Machine-learned estimates follow: all values approximate what the named method would give, and none is a calculation or measurement. Some random noise has been added.

The estimated r2SCAN number for the relaxed separation work (lower of the values for leaving the impurity on the film or on the substrate) of Fe(110) in contact with NiGe(011) (MnP structure) across an interface containing N at 1/4 monolayer coverage (remark: not checked against measurements) is 2.26 J/m².
Here the binding energy (neutral pair relative to its separate neutral parts, positive if bound) for 4H-SiC with Ag on the Si sublattice sitting right next to the As_Si substitutional defect is given by estimated HSE06 as 2.6 eV.
Estimated r2SCAN predicts the interface segregation energy (lowest-energy interface site minus semiconductor bulk site) for C at an interstitial site where Mg meets Si(111) (remark: an idealized interface) to be about -2.0 eV.
Density functional theory with estimated r2SCAN puts the work of adhesion (energy per area to part the interface into relaxed surfaces, leaving the impurity where the energy is lower) for an interface holding Zr at a coverage of 0.42 ML between NiAl(110) and rock salt-type ZrC(001) (remark: not checked against measurements) at about 2.72 J/m².
If estimated r2SCAN is used for the Ag interstitial at the interface of Ge(110) with an overlayer of HfGe (FeB type) (remark: an idealized interface), the resulting segregation energy (dopant energy at the best interface site minus that inside the semiconductor) is -1.52 eV.
